Estimated by a model fitted to DFT

Pd on C's site next to Pt on C's site in C (space group Fd-3m) was studied in ML-estimated HSE06 hybrid DFT, where its association energy (energy cost of separating the pair) for (Pd_C-Pt_C)²⁺ formed from Pd_C⁺ + Pt_C⁺ equals 2.89 eV.
Within estimated HSE06 hybrid DFT, the Ag–Zn complex (Ag_Si–Zn_Si) in diamond cubic silicon is found to have an association energy (energy cost of separating the pair) for (Ag_Si-Zn_Si)⁰ formed from Ag_Si⁰ + Zn_Si⁰ of 1.8 eV.
Within ML-HSE06 hybrid DFT, the Li–Na complex (Li_Zn–Na_In) in monoclinic IGZO (InGaZnO4) (space group P2/m) (ordered arrangement of the alloy atoms) is found to have an association energy (energy cost of separating the pair) for neutral defects of 0.59 eV.
Within estimated HSE06 hybrid DFT, the As–Se complex (As_Zn–Se_O) in wurtzite zinc oxide (remark: shallow levels aren't counted) is found to have a transition level ε(2+/3+) measured from the VBM of 1.12 eV.
The Al–Ca complex (Al_Zr–Ca_Si) in zircon (ZrSiO4) was studied in ML-predicted HSE06 hybrid DFT, where its association energy (energy cost of separating the pair) for neutral defects equals 1.86 eV.
Within estimated HSE06 hybrid DFT, the Al–I complex (Al_Cd–I_Te) in zincblende cadmium telluride (space group F-43m) is found to have an association energy (energy cost of separating the pair) for (Al_Cd-I_Te)²⁺ formed from Al_Cd⁺ + I_Te⁺ of -0.35 eV.
Within ML-estimated HSE06 hybrid DFT, the Ge–Sn complex (Ge_Si–Sn_Si) in beta-silicon nitride (remark: shallow levels aren't counted) is found to have a transition level ε(2−/0) measured from the VBM of 4.2 eV.
The Ca–F complex (Ca_Hf–F_O) in o-hafnium oxide (space group Pca21) was studied in estimated HSE06 hybrid DFT (remark: shallow levels aren't counted), where its transition level ε(−/+) measured from the VBM equals 0.99 eV.
Within ML-estimated r2SCAN meta-GGA, interstitial W (W_i) diffusion in zincblende gallium antimonide (space group F-43m) (charge state +1) is found to have a migration barrier of 0.87 eV.
Sc on Ge's site next to interstitial Mn in rutile GeO2 (space group P42/mnm) was studied in ML-HSE06 hybrid DFT (remark: shallow levels aren't counted), where its transition level ε(+/2+) measured from the VBM equals 1.63 eV.
The Li–Ta complex (Li_Ga–Ta_Ga) in CuAu-type As2GaIn (ordered arrangement of the alloy atoms) was studied in ML-predicted HSE06 hybrid DFT, where its association energy (energy cost of separating the pair) for E_F at the VBM equals 0.89 eV.
Interstitial Ta (Ta_i) diffusion in anatase titanium dioxide (space group I41/amd) (charge state +3) was studied in ML-predicted HSE06 hybrid DFT, where its migration barrier equals 1.8 eV.
The Cl–Mo complex (Cl_O–Mo_In) in bixbyite indium oxide (space group Ia-3) was studied in ML-HSE06 hybrid DFT, where its association energy (energy cost of separating the pair) for (Cl_O-Mo_In)²⁺ formed from Cl_O⁺ + Mo_In⁺ equals -0.46 eV.
Pd migration by the interstitial mechanism in ZrO2 (space group P42/nmc) (tetragonal, charge +2) was studied in ML-predicted r2SCAN meta-GGA, where its migration barrier equals 2.29 eV.
Within estimated r2SCAN meta-GGA, interstitial S (S_i) diffusion in tetragonal tin monoxide (space group P4/nmm) (charge state +2) is found to have a migration barrier of 1.09 eV.
The Lu–vacancy complex (Lu_Si–V_Hf) in zircon-type hafnium silicate was studied in estimated HSE06 hybrid DFT (remark: shallow levels aren't counted), where its transition level ε(2−/−) measured from the VBM equals 2.11 eV.